Estimates, from a fitted model

Each compound, then its ML-estimated elastic modulus E [GPa]
RbIn(SO4)2: 46.3
Hf3GeC2: 304
K3PS3Te: 19.8
Ti3C2: 299
Zr0.8Ta0.2C: 447
Si2P2S: 79
TaNb2Fe12Ge12B2: 237
Ho3SbO7: 221